These calculated values have been blurred a little, so none is exact

approximate hybrid DFT (HSE06) run on ferroelectric orthorhombic hafnium oxide, Y_Hf–Y_Hf complex finished: binding energy of the complex for Y_Hf^- + Y_Hf^- -> (Y_Hf-Y_Hf)^2- (isolated defects minus complex) = -0.32 eV